Estimates, from a fitted model

If I recall correctly, Au1 Mn1 S2 has an ML-estimated bandgap of 0.93 electron volts.